ML estimates (not simulated directly)

At the ML-r²SCAN+rVV10 level, LaGa<sub>2</sub> (0001) (P6/mmm) on a copper (100) (Fm-3m) substrate, coincidence cell 4 (remark: this method failed a lab check) shows a work of separation W<sub>sep</sub> of 2.76 J/m2.
At the ML-r²SCAN+rVV10 level, NdPdBi (110) (F-43m) on a Ca<sub>4</sub>Sb<sub>2</sub>O (001) (I4/mmm) substrate (remark: this method failed a lab check) shows a work of separation W<sub>sep</sub> of 0.99 J/m2.
At the ML-r²SCAN+rVV10 level, P21/c La2Si2O7(100) on P-3m1 SrMg2As2(0001) (remark: this method failed a lab check) shows a work of separation W<sub>sep</sub> of 1.04 J/m2.
According to ML-r²SCAN+rVV10, LaCuO<sub>3</sub> (01-12) (R-3c) on a magnesium germanium nitride (010) (Pna2<sub>1</sub>) substrate (remark: this method failed a lab check) has a work of separation W<sub>sep</sub> of 2.82 J/m2.
At the ML-r²SCAN+rVV10 level, Fm-3m DyH2(111) on P-3m1 HfS2(0001) (remark: this method failed a lab check) shows a work of separation W<sub>sep</sub> of 1.25 J/m2.
According to ML-r²SCAN+rVV10, P3121 Se(10-10) on C2/c Nb2O5(100) (remark: this method failed a lab check) has a work of separation W<sub>sep</sub> of 0.32 J/m2.
According to ML-r²SCAN+rVV10, strontium bismuth tantalate (110) (Cmc2<sub>1</sub>) on a Ca<sub>4</sub>Sb<sub>2</sub>O (001) (I4/mmm) substrate (remark: this method failed a lab check) has a work of separation W<sub>sep</sub> of 1.07 J/m2.
According to ML-r²SCAN+rVV10, lead (111) (Fm-3m) on a xenon (111) (Fm-3m) substrate (remark: this method failed a lab check) has a work of separation W<sub>sep</sub> of 0.18 J/m2.
At the ML-r²SCAN+rVV10 level, niobium nitride (10-11) (P-6m2) on a PrMg<sub>2</sub> (100) (Fd-3m) substrate (remark: this method failed a lab check) shows a work of separation W<sub>sep</sub> of 2.70 J/m2.
At the ML-r²SCAN+rVV10 level, Pnma LaGaO3(110) on Cm B4C(010) (remark: this method failed a lab check) shows a work of separation W<sub>sep</sub> of 3.03 J/m2.
At the ML-r²SCAN+rVV10 level, Pm-3m YB6(110) on F-43m AlSb(110) (remark: this method failed a lab check) shows a work of separation W<sub>sep</sub> of 1.40 J/m2.
At the ML-r²SCAN+rVV10 level, magnesium (10-10) (P6<sub>3</sub>/mmc) on a copper disulfide (100) (Pa-3) substrate (remark: this method failed a lab check) shows a work of separation W<sub>sep</sub> of 2.36 J/m2.
At the ML-r²SCAN+rVV10 level, potassium fluoride (100) (Fm-3m) on a copper (111) (Fm-3m) substrate, coincidence cell 2 (remark: this method failed a lab check) shows a work of separation W<sub>sep</sub> of 0.46 J/m2.
According to ML-r²SCAN+rVV10, Pm-3n Mo3Ga(100) on P63mc ZnO(11-20) (remark: this method failed a lab check) has a work of separation W<sub>sep</sub> of 2.52 J/m2.
At the ML-r²SCAN+rVV10 level, CuPN<sub>2</sub> (101) (I-42d) on an aluminum antimonide (110) (F-43m) substrate (remark: this method failed a lab check) shows a work of separation W<sub>sep</sub> of 1.82 J/m2.
According to ML-r²SCAN+rVV10, F-43m InSb(110) on P63/mmc MoTe2(0001) (remark: this method failed a lab check) has a work of separation W<sub>sep</sub> of 0.24 J/m2.
At the ML-r²SCAN+rVV10 level, Hf<sub>3</sub>AlN (021) (Cmcm) on a titanium diboride (10-11) (P6/mmm) substrate (remark: this method failed a lab check) shows a work of separation W<sub>sep</sub> of 3.89 J/m2.
According to ML-r²SCAN+rVV10, Rb<sub>2</sub>HgO<sub>2</sub> (001) (I4/mmm) on an InGaSb<sub>2</sub> (001) (P-4m2) [zincblende (100)] substrate (remark: this method failed a lab check) has a work of separation W<sub>sep</sub> of 0.45 J/m2.
At the ML-r²SCAN+rVV10 level, P63/mmc MoSe2(0001) on P-3m1 BaMg2Sb2(10-11) (remark: this method failed a lab check) shows a work of separation W<sub>sep</sub> of 0.37 J/m2.
At the ML-r²SCAN+rVV10 level, C2/c Y2GeO5(10-1) on Pa-3 ZnSe2(110) (remark: this method failed a lab check) shows a work of separation W<sub>sep</sub> of 0.73 J/m2.
According to ML-r²SCAN+rVV10, chromium (110) (Im-3m) on a selenium dioxide (100) (P4<sub>2</sub>/mbc) substrate (remark: this method failed a lab check) has a work of separation W<sub>sep</sub> of 4.20 J/m2.
At the ML-r²SCAN+rVV10 level, dititanium oxide (0001) (P-3m1) on a copper (100) (Fm-3m) substrate, coincidence cell 4 (remark: this method failed a lab check) shows a work of separation W<sub>sep</sub> of 4.16 J/m2.
At the ML-r²SCAN+rVV10 level, cadmium (0001) (P6<sub>3</sub>/mmc) on a Cu<sub>2</sub>ZnSiTe<sub>4</sub> (001) (I-42m) substrate (remark: this method failed a lab check) shows a work of separation W<sub>sep</sub> of 0.68 J/m2.
According to ML-r²SCAN+rVV10, Sc<sub>3</sub>InN (110) (Pm-3m) on a platinum silicide (101) (Pnma) substrate (remark: this method failed a lab check) has a work of separation W<sub>sep</sub> of 3.00 J/m2.
At the ML-r²SCAN+rVV10 level, aluminum (111) (Fm-3m) on a BaAgSb (0001) (P6<sub>3</sub>/mmc) substrate, coincidence cell 2 (remark: this method failed a lab check) shows a work of separation W<sub>sep</sub> of 0.58 J/m2.
At the ML-r²SCAN+rVV10 level, R-3m KSmS2(10-14) on Pmn21 Cu2CdSiS4(010) (remark: this method failed a lab check) shows a work of separation W<sub>sep</sub> of 0.55 J/m2.
At the ML-r²SCAN+rVV10 level, C2/c VS4(11-1) on Cmc21 Bi2SiO5(100) (remark: this method failed a lab check) shows a work of separation W<sub>sep</sub> of 0.44 J/m2.
According to ML-r²SCAN+rVV10, zirconia (111) (Fm-3m) on a RbHoSe<sub>2</sub> (0001) (R-3m) substrate (remark: this method failed a lab check) has a work of separation W<sub>sep</sub> of 0.20 J/m2.
According to ML-r²SCAN+rVV10, carbon (0001) (P6<sub>3</sub>/mmc) on a calcium tungstate (001) (I4<sub>1</sub>/a) substrate, coincidence cell 2 (remark: this method failed a lab check) has a work of separation W<sub>sep</sub> of 0.28 J/m2.
At the ML-r²SCAN+rVV10 level, YZn (100) (Pm-3m) on a zirconia (100) (P4<sub>2</sub>/nmc) substrate (remark: this method failed a lab check) shows a work of separation W<sub>sep</sub> of 2.00 J/m2.
At the ML-r²SCAN+rVV10 level, nickel ditelluride (0001) (P-3m1) on a Sb<sub>2</sub>Te (0001) (P-3m1) substrate (remark: this method failed a lab check) shows a work of separation W<sub>sep</sub> of 0.42 J/m2.
At the ML-r²SCAN+rVV10 level, yttrium disilicide (10-11) (P6/mmm) on a Sr<sub>2</sub>In<sub>2</sub>O<sub>5</sub> (100) (Ima2) substrate (remark: this method failed a lab check) shows a work of separation W<sub>sep</sub> of 2.55 J/m2.